A fitted model's guesses for known or invented materials (not first-principles results)

O migration by the vacancy mechanism in TiVMo2O6 (R3) (charge: -2, path: the easiest) was studied in ML-r²SCAN on a learned potential's paths, where its activation energy for migration equals 1.2 eV.
Within ML-HSE06 on a learned potential's paths, vacancy-mediated Cs self-diffusion in Cs<sub>2</sub>Mo<sub>2</sub>O<sub>7</sub> (P-1) (ion charge: 2, path: the easiest) is found to have an activation energy for migration of 0.6 eV.
Vacancy-mediated Al self-diffusion in Sr<sub>3</sub>AlWN<sub>5</sub> (P2<sub>1</sub>) (ion charge: 3, path: the easiest) was studied in ML-r²SCAN on a learned potential's paths, where its activation energy for migration equals 2.7 eV.
F interstitial migration in Mg<sub>5</sub>(IrO<sub>3</sub>)<sub>3</sub>F (Cm) (ion charge: -1, path: the easiest) was studied in ML-r²SCAN on a learned potential's paths, where its activation energy for migration equals 0.7 eV.
Ga migration by the vacancy mechanism in Zr6ZnGa2 (P-62m) (path: the easiest) was studied in ML-r²SCAN on a learned potential's paths, where its activation energy for migration equals 1.5 eV.
Within ML-HSE06 on a learned potential's paths, vacancy-mediated O self-diffusion in BaTiO<sub>3</sub> (Pm-3m) (ion charge: -2, path: the easiest) is found to have an activation energy for migration of 0.6 eV.
O migration by the interstitial mechanism in Ge2IrO6 (C2/c) (path: the easiest) was studied in ML-r²SCAN+U on a learned potential's paths, where its activation energy for migration equals 1.0 eV.
Within ML-r²SCAN on a learned potential's paths, Ni migration by the interstitial mechanism in Ni6Si5 (C2/c) (path: the easiest) is found to have an activation energy for migration of 0.9 eV.
N migration by the vacancy mechanism in Sr2NiAuN (P4/mmm) (path: the easiest) was studied in ML-r²SCAN on a learned potential's paths, where its activation energy for migration equals 2.2 eV.
F migration by the vacancy mechanism in B2P2O7F2 (R-3) (charge: -1, path: the easiest) was studied in ML-HSE06 on a learned potential's paths, where its activation energy for migration equals 1.0 eV.
Within ML-HSE06 on a learned potential's paths, Sn migration by the interstitial mechanism in Sn4ZrHf3O12 (I4mm) (charge: 2, path: the easiest) is found to have an activation energy for migration of 0.6 eV.
Within ML-r²SCAN on a learned potential's paths, vacancy-mediated Zn self-diffusion in ZrScZn<sub>3</sub> (Cmc2<sub>1</sub>) (path: the easiest) is found to have an activation energy for migration of 0.5 eV.
Within ML-r²SCAN on a learned potential's paths, S migration by the vacancy mechanism in S (Fm-3m) (path: the easiest) is found to have an activation energy for migration of 0.7 eV.
Within ML-r²SCAN on a learned potential's paths, Sr migration by the interstitial mechanism in Sr2Ta6O15(TeO3)2 (C2/m) (charge: 2, path: the easiest) is found to have an activation energy for migration of 4.1 eV.
Within ML-r²SCAN on a learned potential's paths, vacancy-mediated N self-diffusion in LaZrNbN<sub>3</sub> (P2<sub>1</sub>/m) (path: the easiest) is found to have an activation energy for migration of 2.4 eV.
Ag interstitial migration in La<sub>3</sub>AgGeS<sub>7</sub> (P6<sub>3</sub>) (ion charge: 1, path: the easiest) was studied in ML-r²SCAN on a learned potential's paths, where its activation energy for migration equals 0.2 eV.